ML-r2SCAN shifted to the HSE06 gap gives SrCu₂O₃ in Immm, orthorhombic a refractive index at 589 nm (along c) of 2.01.